ML-r2SCAN+rVV10 gives C9H9BN6O3 (P63/m) an effective mass of holes of 6.7 m₀.
ML-r2SCAN+rVV10 predicts that rhombohedral I6 K2 Na1 Y1 (R3, No. 146) has an effective mass of holes of 4.0 m₀.
ML-r2SCAN meta-GGA predicts that monoclinic Bi1 K1 O8 W2 (C2/c, No. 15) has an effective mass of holes of 1.65 m₀.
ML-r2SCAN+rVV10 gives trigonal Br2 Po1 Sr2 (P-3m1, No. 164) an effective mass of holes of 1.22 m₀.
ML-r2SCAN+rVV10 predicts that cubic Hg3 La3 Sb4 (I-43d, No. 220) has an effective mass of holes of 1.22 m₀.
ML-r2SCAN+rVV10 gives PdSe2I6 (P-1) an effective mass of holes of 1.35 m₀.
ML-r2SCAN meta-GGA predicts that weberite Na2CuGaF7 has an effective mass of holes of 22.5 m₀.
ML-r2SCAN+rVV10 gives rhombohedral Br8 Cl16 Mn6 Rb3 Sc3 (R-3, No. 148) an effective mass of holes of 9.4 m₀.
ML-r2SCAN meta-GGA gives trigonal Ba3 Ca1 Nb2 O18 Sr9 (P-3m1, No. 164) an effective mass of holes of 3.12 m₀.
ML-r2SCAN meta-GGA gives triclinic Ba3 La1 O21 Ra3 Si3 V3 (P-1, No. 2) an effective mass of holes of 11.9 m₀.
ML-r2SCAN+rVV10 predicts that monoclinic Ag4 Br1 F2 I1 (P2_1, No. 4) has an effective mass of holes of 1.33 m₀.
ML-r2SCAN meta-GGA predicts that rhombohedral F12 Fr2 Ga3 Na1 (R-3m, No. 166) has an effective mass of holes of 17.2 m₀.
ML-r2SCAN meta-GGA gives monoclinic Fe6 In1 Li5 Se13 (P2_1/m, No. 11) an effective mass of holes of 1.40 m₀.
ML-r2SCAN meta-GGA gives orthorhombic O12 Sc2 Te3 (Pbcn, No. 60) an effective mass of holes of 6.3 m₀.
ML-r2SCAN meta-GGA gives monoclinic F1 O4 Os1 Pb1 (C2/m, No. 12) an effective mass of holes of 1.88 m₀.
an ML model of a calculation of effective masses (r2SCAN on HSE06's structure, without spin-orbit coupling) gives orthorhombic Au1 Li2 N1 O4 (Pmn2_1, No. 31) an average hole effective mass of 2.53 m₀.